Within ML-r2SCAN meta-GGA, NaBiMgWO6 (space group P2_1, #4) (at 300 K) is found to have a κL at 100 nm grain size of 1.70 W/m·K.
Within ML-r2SCAN meta-GGA, LiTh2OsO6 (space group P2_1/c, #14) (at 300 K) is found to have a κL at 100 nm grain size of 2.47 W/m·K.
Within ML-r2SCAN meta-GGA, calcium nitride hydride (Ca2NH) (space group R-3m, #166) (at 300 K) is found to have a κL at 100 nm grain size of 7.2 W/m·K.
Within ML-r2SCAN meta-GGA, KCsAl2O(PO4)2 (space group Pnma) (at 300 K) is found to have a κL at 100 nm grain size of 1.13 W/m·K.
Cl2Te (space group P4/nmm, #129) (at 300 K) was studied in ML-r²SCAN+rVV10, where its κL at 100 nm grain size equals 1.02 W/m·K.
KGeClF2 (space group P2_1/m, #11) (at 300 K) was studied in ML-r2SCAN meta-GGA, where its κL at 100 nm grain size equals 0.84 W/m·K.
Within ML-r2SCAN meta-GGA, TmGa2W3Br3O12 (space group Imma) (at 300 K) is found to have a κL at 100 nm grain size of 1.53 W/m·K.
Sn3PoSe8 (space group C222_1, #20) (at 300 K) was studied in ML-r²SCAN+rVV10, where its κL at 100 nm grain size equals 0.90 W/m·K.
Within ML-r2SCAN meta-GGA, Mn4HgS5 (space group R3m) (at 300 K) is found to have a κL at 100 nm grain size of 2.02 W/m·K.
In3GaGe10N16 (space group P1) (at 300 K) was studied in ML-r2SCAN meta-GGA, where its κL at 100 nm grain size equals 6.9 W/m·K.
Within ML-r2SCAN meta-GGA, KNa4TlF8 (space group C2/c, #15) (at 300 K) is found to have a κL at 100 nm grain size of 1.27 W/m·K.
ScCrFeO4 (space group I-42m) (at 300 K) was studied in ML-r²SCAN+rVV10, where its κL at 100 nm grain size equals 8.9 W/m·K.
Within ML-r²SCAN+U, Sr8O7(O2) (space group R-3m, #166) (at 300 K) is found to have a κL at 100 nm grain size of 2.71 W/m·K.
Within ML-r2SCAN meta-GGA, Sr6Ca4I5N5 (space group Pmc2_1, #26) (at 300 K) is found to have a κL at 100 nm grain size of 1.07 W/m·K.
Within ML-r2SCAN meta-GGA, LuCuW2O8 (space group P2/c, #13) (at 300 K) is found to have a κL at 100 nm grain size of 1.49 W/m·K.
Within ML-r²SCAN+rVV10, Zn2TeSe (space group R3m, #160) (at 300 K) is found to have a κL at 100 nm grain size of 5.6 W/m·K.